Properties predicted by machine learning (not simulated directly)

V6Cr5Rh (space group Immm), neutral V vacancy, V-rich
functional: ML-r2SCAN
formation energy E$_f$: 2.9 eV

melt-quenched amorphous Ge$_{21}$P$_{10}$Se$_{69}$ (at.%)
functional: ML-r²SCAN+rVV10
remark: a learned potential made the glass
elastic modulus (E): 14 GPa

Mg8SbSe6Br (space group Pmn21)
functional: ML-r²SCAN+rVV10
predicted band-gap energy: 2.3 eV

Cs$_2$HfU$_2$TiO$_{11}$ (space group No. 2)
functional: ML-r2SCAN
electron effective mass: 32 m_0

melt-quenched amorphous (SiO$_2$)$_{0.571}$(Y$_2$O$_3$)$_{0.179}$(Al$_2$O$_3$)$_{0.136}$(La$_2$O$_3$)$_{0.114}$
functional: ML-HSE06
remark: a learned potential made the glass
predicted bandgap with tail states: 5.7 eV

MnOs2O6 (space group P42/mnm)
functional: ML-r²SCAN+U
hole effective mass m$_h$*: 1.7 m_0

Be$_4$P$_2$Te (space group No. 137), (116) face
functional: ML-r²SCAN+rVV10
VBM depth below vacuum: 5.0 eV

LaPt$_2$In (space group No. 194), (In_Pt + Pt_In) defect complex, charge: 0
functional: ML-r2SCAN
energy cost of swapping two nearby atoms: 1.6 eV